Rough figures, taken from calculations and perturbed at random.

Evaluating the (2+/+) level's depth below the conduction band minimum for O-site F neighboring In-site W in indium gallium zinc oxide (InGaZnO4) (P2/m, monoclinic, ordered arrangement of the alloy atoms) (remark: at or just beyond a band edge in HSE06) with approximate HSE06 gives 0.1 eV.
Applied to the In-doped a-Ti0.50Si0.50/Si contact (wide sample 10, dopant on Si site 10 in the film, next to 4 Ti + 3 Si), approximate HSE06 + SOC (Ansatz) gives the segregation energy E_seg from the bulk as about -1.61 eV.
Within approximate HSE06, the (+/0) level's depth below the conduction band minimum for Si on Hf's site next to W on Hf's site in monoclinic HfO2 (P21/c) comes to 0.90 eV.
For the energy of segregation to the interface from within Si0.5Ge0.5 of C substituting for Ge or Si at the Si0.5Ge0.5/Si(001) heterointerface (1.69×10¹⁴/cm²) (remark: the alloy is an ordered stand-in), approximate r2SCAN yields -0.17 eV.
[approximate HSE06 + SOC] The CBO (Ge − In0.4375Al0.125Ga0.4375P) for In0.4375Al0.125Ga0.4375P/Ge on Ge(110) (remark: this method failed a lab check: barrier for electrons) is -0.24 eV.
With the approximate HSE06 functional, the maximum saddle-point energy of jumps in which the solute moves for Se migration by the vacancy mechanism in Si (Fd-3m, diamond-cubic, on Si's site, paired with a vacancy of Si, charge 0, unpaired electrons: 2) (remark: If the spin changes on the way, to 0 unpaired electrons, the barrier in r2SCAN could be as low as 2.00 eV; If the spin changes on the way, to 0 unpaired electrons, the barrier in HSE06 could be as low as 2.01 eV) works out to 1.52 eV.
The approximate HSE06 result for the metastable (-/2-) level relative to the valence band maximum of interstitial F next to interstitial H in CaF2 (Fm-3m) is 5.44 eV.
With approximate r2SCAN, the dopant segregation energy (interface minus Si bulk) for In in place of Ge or Si at the interface of Si0.75Ge0.25 on Si(110) (0.6×10¹⁴ per cm²) (remark: the alloy is an ordered stand-in) is -0.09 eV.
Note on N-site C neighboring a Si-on-N antisite defect in beta-Si3N4 (P6_3/m, hexagonal): complex binding energy (neutral pair from neutral constituents, positive if bound) with approximate HSE06 is 3.9 eV.
This section concerns Ti migration by the vacancy mechanism in Sc2O3 (Ia-3, bixbyite, on Sc's site, paired with a vacancy of Sc, charge -2), whose maximum saddle-point energy of jumps in which the solute moves in approximate HSE06 is about 2.51 eV.
Estimated segregation energy E_seg from the bulk for the In-on-Si defect in atomic layer 3 (site 4, next to 4 Si atoms) of the Si/amorphous Ti0.33Si0.67 junction, sample 3 (approximate r2SCAN (VASP, relaxed)): -0.77 eV.
Approximate r2SCAN+rVV10 predicts the energy per unit area to separate the interface into unrelaxed slabs for h-BN monolayer supported on 1T-TaS2 to be 0.9 J m-2.
